Machine-learning estimates, not calculations

- tetragonal CoPt(001) deposited on tetragonal Sr3Ti2O7(001): surrogate r²SCAN+rVV10 (remark: this method failed a lab check: work of separation) work of separation 0.7 J/m²
- Immm Rb2PtS2(001) on P4/nmm BaHBr(001): surrogate r²SCAN+rVV10 work of separation 0.2 J/m²
- Ce(111)/TaN-terminated Ta2N(10−11) (ε-Fe2N structure) interface: surrogate r²SCAN+rVV10 (remark: this method has passed no lab check, and failed one on pairs that react) work of separation 3.1 J/m²
- Cu(001)/In2O3(11−20) (corundum structure) interface: surrogate r²SCAN+rVV10 (remark: this method failed a lab check: a work of adhesion's change between two substrates) work of separation 1.7 J/m²
- AgMg(110) on Ga2O3(100) (β-gallia structure): surrogate r²SCAN+rVV10 (remark: this method failed a lab check: a work of adhesion's change between two substrates) work of separation 0.8 J/m²
- tetragonal TaP(101) deposited on orthorhombic Pt2Ge3(100): surrogate r²SCAN+rVV10 work of separation 3.4 J/m²
- Pm-3m HoRh(110) on Pm-3m ZrIr3(111): surrogate r²SCAN+rVV10 work of separation 3.8 J/m²
- cubic LiZn(110) deposited on fcc Pt(100): surrogate r²SCAN+rVV10 work of separation 4.3 J/m²